# Predictions of a model fitted to DFT

| Formula | Symmetry | Functional | Room-temperature resistivity [μΩ·cm] |
|---|---|---|---|
| V4GaC3 | P63/mmc | ML-DFT (r2SCAN) | 33.9 |
| Ca$_{5}$Ga$_{2}$Si | I4/mcm | ML-DFT (r2SCAN) | 86 |
| Ti$_{6}$HgP$_{8}$C | R3m | ML-DFT (r2SCAN) | 44.2 |
| SrAlSi$_{2}$ | P-3m1 | ML-DFT (r2SCAN) | 41.0 |